Estimated by a model fitted to DFT

## LaSn₃(111) (Pm-3m)/CdBr₂(0001) (P6₃mc) [4H polytype] junction
ML-r2SCAN+rVV10 results
remark: this method failed a lab check: work of separation
work of separation: 0.39 J/m²

## VB(010) (Cmcm)/Mo₂N(100) (I4₁/amd) junction
ML-r2SCAN+rVV10 results
work of separation: 4.98 J/m²

## BAs(111)B (F-43m)/FeAs₂(010) (Pnnm) junction
ML-r2SCAN+rVV10 results
work of separation: 1.33 J/m²

## ZrS₃(001) (P2₁/m)/CuBSe₂(103) (I-42d) junction
ML-r2SCAN+rVV10 results
work of separation: 0.34 J/m²